These calculated values have been blurred a little, so none is exact.

For the migration barrier in all three dimensions for interstitial oxygen diffusion in AlAs (aluminium arsenide) (No. 216, zinc-blende, q = 0) (remark: The program warned of excitonic_instability at the lowest form or on the highest hop, so an electronic state may not be the lowest), the approximate HSE value is 1.44 eV.
At the approximate r²SCAN+rVV10 level, the work of separation without relaxation for a Tl(0001) contact to 1L SnSe is about 0.76 J m⁻².
Question: For Zn in place of Al, Ga or In at the interface of In0.5Al0.5P on In0.5Ga0.5P(001) (0.78×10¹⁴ per cm²), what is the interface segregation energy with respect to a bulk-like site in In0.5Ga0.5P in approximate r²SCAN? Answer: 0.05 eV.
Question: For the SnS/WSi2N4 vdW heterojunction, what is the conduction band offset (top layer relative to the bottom layer) in approximate r²SCAN+rVV10 with HSE06 band edges? Answer: -0.12 eV.
In the approximate r²SCAN description of the Sb_{Si}-P_{Si} associate in elemental silicon-I, the complex binding energy for (P_{Si}-Sb_{Si})•• from P_{Si}• + Sb_{Si}• (energy released on pairing) is -0.58 eV.
In this work, the E_CBM - E(-3/-2) for the Va_{Si}-Va_{O} associate in zircon (ZrSiO4) (remark: v_O–v_Si can rearrange into a lower defect) at the approximate HSE level is 0.59 eV.
Estimated valence band offset (first layer relative to the second layer) for AlAs1−xSbx (x = 0.25)/Al0.0625Ga0.9375As0.6875Sb0.3125 on InP(110) (approximate HSE06 + SOC): -0.7 eV.
Density functional theory with approximate HSE puts the complex binding energy for neutral pair from neutral constituents (energy released on pairing) for Al on Si's site next to Si on Hf's site in HfSiO4 (I41/amd) (remark: Al_Si–Si_Hf can rearrange into a lower defect) at 0.94 eV.
If you need the dopant energy in bulk Ge relative to bulk Si0.25Ge0.75 for Cu as an interstitial at the interface of Ge on Si0.25Ge0.75(001) (1.59×10¹⁴ per cm²) (remark: another sort of site lies lower; the alloy is an ordered stand-in), approximate HSE gives 0.14 eV.
For a system consisting of a (10-13) grain boundary in Ru with C in hole 1, the approximate r²SCAN (Ansatz, on a learned potential's structure, mesh ang: 32) E_seg per defect is about -1.07 eV.
Going by approximate r²SCAN+rVV10 with HSE06 band edges, the conduction band offset (top layer relative to the bottom layer) for the GaGeTe/ZrNCl vdW heterojunction should be 0.9 eV.
Density functional theory with approximate HSE puts the complex binding energy for (Al_{Si}-Cl_{C})× from Al_{Si}′ + Cl_{C}• (energy released on pairing) for Al on Si's site next to Cl on C's site in 4H-SiC (P63mc) at 1.42 eV.
The table lists the approximate HSE partition energy in In0.25Ga0.75As relative to GaAs for F as an interstitial at the interface of In0.25Ga0.75As on GaAs(001) (1.56×10¹⁴ per cm²) as -0.26 eV.
